{"compound": "melt-quenched amorphous (ZrO2)0.687(GeO2)0.246(Nb2O5)0.026(TeO2)0.041", "method": "ML-r2SCAN with HSE06's shift", "remark": "a learned potential made the glass; this method failed a lab check", "estimated Tauc band gap [eV]": 4.70}
{"compound": "amorphous Ge13Sb28Te59", "method": "ML-r2SCAN with HSE06's shift", "remark": "a learned potential made the glass; this method failed a lab check", "estimated Tauc band gap [eV]": 0.61}
{"compound": "amorphous P56Hf24La20 oxide", "method": "ML-r2SCAN with HSE06's shift", "remark": "a learned potential made the glass; this method failed a lab check", "estimated Tauc band gap [eV]": 6.55}
{"compound": "melt-quenched amorphous (Ta2O5)0.46(HfO2)0.277(SiO2)0.263", "method": "ML-r2SCAN with HSE06's shift", "remark": "a learned potential made the glass; this method failed a lab check", "estimated Tauc band gap [eV]": 4.87}
{"compound": "melt-quenched amorphous Mg0.73Si0.27O1.004N0.177", "method": "ML-r2SCAN with HSE06's shift", "remark": "a learned potential made the glass; this method failed a lab check", "estimated Tauc band gap [eV]": 4.48}
{"compound": "melt-quenched amorphous Ge15Te65S20 (at.%)", "method": "ML-r2SCAN with HSE06's shift", "remark": "a learned potential made the glass; this method failed a lab check", "estimated Tauc band gap [eV]": 0.70}
{"compound": "melt-quenched amorphous (La2O3)0.274(SrO)0.497(ZrO2)0.229", "method": "ML-r2SCAN with HSE06's shift", "remark": "a learned potential made the glass; this method failed a lab check", "estimated Tauc band gap [eV]": 4.80}
{"compound": "melt-quenched amorphous Hf0.57Al0.31Si0.12O1.123N0.481", "method": "ML-r2SCAN with HSE06's shift", "remark": "a learned potential made the glass; this method failed a lab check", "estimated Tauc band gap [eV]": 4.03}
{"compound": "melt-quenched amorphous (HfO2)0.612(Ta2O5)0.106(SrO)0.212(Nb2O5)0.071", "method": "ML-r2SCAN with HSE06's shift", "remark": "a learned potential made the glass; this method failed a lab check", "estimated Tauc band gap [eV]": 4.69}
{"compound": "amorphous Co64Sc36 oxynitride with 50% N", "method": "ML-r2SCAN with HSE06's shift", "remark": "a learned potential made the glass; this method failed a lab check", "estimated Tauc band gap [eV]": 2.97}
{"compound": "amorphous In70Li25Ge5 oxide", "method": "ML-r2SCAN with HSE06's shift", "remark": "a learned potential made the glass; this method failed a lab check", "estimated Tauc band gap [eV]": 2.31}
{"compound": "melt-quenched amorphous Zr0.7Hf0.3O1.106N0.596", "method": "ML-r2SCAN with HSE06's shift", "remark": "a learned potential made the glass; this method failed a lab check", "estimated Tauc band gap [eV]": 3.30}
{"compound": "amorphous Hf81Cu16Pb3 oxide", "method": "ML-r2SCAN with HSE06's shift", "remark": "a learned potential made the glass; this method failed a lab check", "estimated Tauc band gap [eV]": 4.31}
{"compound": "melt-quenched amorphous (SnO2)0.923(In2O3)0.026(ZrO2)0.051", "method": "ML-r2SCAN with HSE06's shift", "remark": "a learned potential made the glass; this method failed a lab check", "estimated Tauc band gap [eV]": 2.33}
{"compound": "amorphous Mo91Cu9 oxynitride with 25% N", "method": "ML-r2SCAN with HSE06's shift", "remark": "a learned potential made the glass; this method failed a lab check", "estimated Tauc band gap [eV]": 3.20}
{"compound": "melt-quenched amorphous (TiO2)0.769(Bi2O3)0.099(SiO2)0.132", "method": "ML-r2SCAN with HSE06's shift", "remark": "a learned potential made the glass; this method failed a lab check", "estimated Tauc band gap [eV]": 3.89}
{"compound": "melt-quenched amorphous (Y2O3)0.695(SiO2)0.305", "method": "ML-r2SCAN with HSE06's shift", "remark": "a learned potential made the glass; this method failed a lab check", "estimated Tauc band gap [eV]": 5.54}
{"compound": "amorphous Se53Ge35Al12 oxide", "method": "ML-r2SCAN with HSE06's shift", "remark": "a learned potential made the glass; this method failed a lab check", "estimated Tauc band gap [eV]": 4.59}
{"compound": "melt-quenched amorphous (SiO2)0.753(B2O3)0.106(Y2O3)0.071(ZrO2)0.071", "method": "ML-r2SCAN with HSE06's shift", "remark": "a learned potential made the glass; this method failed a lab check", "estimated Tauc band gap [eV]": 6.21}
{"compound": "melt-quenched amorphous (In2O3)0.242(ZnO)0.348(WO3)0.323(SnO2)0.087", "method": "ML-r2SCAN with HSE06's shift", "remark": "a learned potential made the glass; this method failed a lab check", "estimated Tauc band gap [eV]": 3.52}
{"compound": "melt-quenched amorphous (TeO2)0.58(BaO)0.42", "method": "ML-r2SCAN with HSE06's shift", "remark": "a learned potential made the glass; this method failed a lab check", "estimated Tauc band gap [eV]": 3.81}
{"compound": "melt-quenched amorphous (HfO2)0.611(Al2O3)0.215(La2O3)0.174", "method": "ML-r2SCAN with HSE06's shift", "remark": "a learned potential made the glass; this method failed a lab check", "estimated Tauc band gap [eV]": 5.68}
{"compound": "melt-quenched amorphous Si5As18Se4S73 (at.%)", "method": "ML-r2SCAN with HSE06's shift", "remark": "a learned potential made the glass; this method failed a lab check", "estimated Tauc band gap [eV]": 2.19}
{"compound": "melt-quenched amorphous (HfO2)0.653(ZrO2)0.311(Lu2O3)0.036", "method": "ML-r2SCAN with HSE06's shift", "remark": "a learned potential made the glass; this method failed a lab check", "estimated Tauc band gap [eV]": 5.28}
{"compound": "melt-quenched amorphous (SiO2)0.592(La2O3)0.211(P2O5)0.105(SrO)0.092", "method": "ML-r2SCAN with HSE06's shift", "remark": "a learned potential made the glass; this method failed a lab check", "estimated Tauc band gap [eV]": 6.58}
{"compound": "amorphous Ge31S59Se10", "method": "ML-r2SCAN with HSE06's shift", "remark": "a learned potential made the glass; this method failed a lab check", "estimated Tauc band gap [eV]": 2.23}
{"compound": "melt-quenched amorphous (ZnO)0.93(Al2O3)0.07", "method": "ML-r2SCAN with HSE06's shift", "remark": "a learned potential made the glass; this method failed a lab check", "estimated Tauc band gap [eV]": 2.43}
{"compound": "melt-quenched amorphous Mo26Ge6Te68 (at.%)", "method": "ML-r2SCAN with HSE06's shift", "remark": "a learned potential made the glass; this method failed a lab check", "estimated Tauc band gap [eV]": 1.11}
{"compound": "amorphous Co40Ta33Nb27 oxide", "method": "ML-r2SCAN with HSE06's shift", "remark": "a learned potential made the glass; this method failed a lab check", "estimated Tauc band gap [eV]": 4.24}
{"compound": "melt-quenched amorphous (Al2O3)0.449(MgO)0.42(SiO2)0.13", "method": "ML-r2SCAN with HSE06's shift", "remark": "a learned potential made the glass; this method failed a lab check", "estimated Tauc band gap [eV]": 5.27}
{"compound": "melt-quenched amorphous (Al2O3)0.471(ZrO2)0.382(SiO2)0.147", "method": "ML-r2SCAN with HSE06's shift", "remark": "a learned potential made the glass; this method failed a lab check", "estimated Tauc band gap [eV]": 5.57}
{"compound": "amorphous As30Sn7Te63", "method": "ML-r2SCAN with HSE06's shift", "remark": "a learned potential made the glass; this method failed a lab check", "estimated Tauc band gap [eV]": 0.51}